Machine-learning estimates for materials that may not exist (not simulated directly):

formula & symmetry & theory & electronic permittivity \\
\hline
Ca1 Mg1 S4 Si1 & Pnma & ML-HSEsol & 4.3 \\
ThNCl (thorium nitride chloride) & P4/nmm & ML-DFT-HSE06 & 5.3 \\